Estimated by a model fitted to DFT

{"formula": "cubic GaAs", "case": "Ga occupying one As site paired with interstitial F at nearest-neighbour distance", "xc": "surrogate HSE06", "remark": "shallow levels aren't counted", "+1/0 level, VBM-referenced [eV]": 0.29}
{"formula": "MgO", "case": "complex formed by a Mg self-interstitial and a vanadium interstitial defect", "xc": "ML-hybrid DFT (HSE06)", "remark": "shallow levels aren't counted", "trap level Et − Ev (1+/0) [eV]": 5.91}
{"formula": "zinc-blende SiGe", "case": "nearest-neighbour configuration of the Bi_Si substitutional defect and O at an interstitial site, an ordered alloy", "xc": "estimated HSE06", "remark": "shallow levels aren't counted", "transition level for +1/-1 relative to the VBM [eV]": 1.03}
{"formula": "zinc-blende InP", "case": "As_In-Nb_In complex", "xc": "ML-predicted HSE06", "remark": "shallow levels aren't counted", "ε(+4/+3) − E_V [eV]": 0.01}
{"formula": "bulk hexagonal BN", "case": "B monovacancy as a nearest neighbour of Sr on the B sublattice", "xc": "ML-predicted HSE06", "remark": "shallow levels aren't counted", "transition level above valence band (-1/-2) [eV]": 4.02}
{"formula": "hafnon, HfSiO4", "case": "Al-on-Hf substitution adjacent to one Y atom in place of a host Hf atom", "xc": "ML-estimated HSE06", "remark": "shallow levels aren't counted", "ε(+1/0) − E_V [eV]": 0.2}
{"formula": "wurtzite GaN", "sg": "P63mc", "case": "Sc at a site normally held by Ga and substitutional Mo on the Ga site side by side", "xc": "estimated HSE06", "remark": "shallow levels aren't counted", "position of the +3/+2 level above the VBM [eV]": 0.81}
{"formula": "α-quartz SiO2", "case": "B in place of one Si atom paired with Hf substituting for Si", "xc": "ML-estimated HSE06", "remark": "shallow levels aren't counted", "0/-1 thermodynamic level (from VBM) [eV]": 2.1}
{"formula": "polar orthorhombic HfO2", "case": "N_O-K_i complex", "xc": "estimated HSE06", "remark": "shallow levels aren't counted", "energy of the +6/+4 transition above the valence band top [eV]": 0.94}
{"formula": "4H-SiC", "case": "Ti on the C sublattice immediately neighbouring a single O interstitial", "xc": "ML-HSE06", "remark": "shallow levels aren't counted", "transition level above valence band (0/-2) [eV]": 2.51}
{"formula": "monoclinic ZrO2", "case": "interstitial Fe directly beside substitutional In on the Zr site", "xc": "surrogate HSE06", "remark": "shallow levels aren't counted", "transition level for +2/+1 relative to the VBM [eV]": 1.92}
{"formula": "diamond (C)", "case": "nearest-neighbour configuration of an extra Li atom between lattice sites and one Sn atom in place of a host C atom", "xc": "estimated HSE06", "remark": "shallow levels aren't counted", "transition level above valence band (+1/0) [eV]": 3.89}
{"formula": "anatase (TiO2)", "case": "1NN complex of Zn at a site normally held by Ti with the V_O defect", "xc": "ML-predicted HSE06", "remark": "shallow levels aren't counted", "transition level above valence band (+2/0) [eV]": 1.02}
{"formula": "alpha-Al2O3", "sg": "R-3c", "case": "substitutional Zn on the Al sublattice paired with a Li interstitial", "xc": "ML-HSE06", "remark": "shallow levels aren't counted", "transition level above valence band (+2/+1) [eV]": 0.22}
{"formula": "quartz-type GeO2", "case": "Nb on Ge's site next to Sb on Ge's site", "xc": "ML-HSE06", "remark": "shallow levels aren't counted", "ε(+1/0) referenced to the valence band edge [eV]": 4.36}
{"formula": "rhombohedral LaAlO3", "sg": "R-3c", "case": "W_Al substitutional defect with Ge occupying one La site as its nearest neighbour", "xc": "ML-estimated HSE06", "remark": "shallow levels aren't counted", "0/-1 charge-state transition energy above the VBM [eV]": 4.49}
{"formula": "InGaZnO4", "sg": "P2/m", "case": "complex of Be in place of one In atom and O at a Ga site, an ordered alloy", "xc": "surrogate HSE06", "remark": "shallow levels aren't counted", "transition level above valence band (+1/0) [eV]": 0.95}
{"formula": "silicon", "case": "one Mn atom in an interstitial position in the first coordination shell of an extra Cl atom between lattice sites", "xc": "ML-predicted HSE06", "remark": "shallow levels aren't counted", "energy of the +1/0 transition above the valence band top [eV]": 0.75}
{"formula": "β-Ga2O3", "case": "C on Ga's site next to Zn on Ga's site", "xc": "ML-HSE06", "remark": "shallow levels aren't counted", "+1/0 charge-state transition energy above the VBM [eV]": 1.08}
{"formula": "bixbyite Sc2O3", "case": "C substituting for Sc as a nearest neighbour of substitutional In on the Sc site", "xc": "ML-predicted HSE06", "remark": "shallow levels aren't counted", "energy of the -4/-5 transition above the valence band top [eV]": 5.55}
{"formula": "CaF2", "sg": "Fm-3m", "case": "Si-on-Ca substitution paired with one N atom in place of a host F atom at nearest-neighbour distance", "xc": "ML-HSE06", "remark": "shallow levels aren't counted", "transition level above valence band (+3/+2) [eV]": 2.19}
{"formula": "hexagonal La2O3", "sg": "P-3m1", "case": "1NN complex of the P-on-La substitution with the B_La substitutional defect", "xc": "ML-HSE06", "remark": "shallow levels aren't counted", "transition level above valence band (0/-2) [eV]": 4.35}
{"formula": "Cu2O", "sg": "No. 224", "case": "complex formed by a Cu vacancy and a vanadium interstitial defect", "xc": "estimated DFT-HSE06", "remark": "shallow levels aren't counted", "donor level (+/0) above Ev [eV]": 1.72}
{"formula": "2H-AlN", "case": "C on N's site next to interstitial Li", "xc": "surrogate HSE06", "remark": "shallow levels aren't counted", "transition level above valence band (+2/+1) [eV]": 0.06}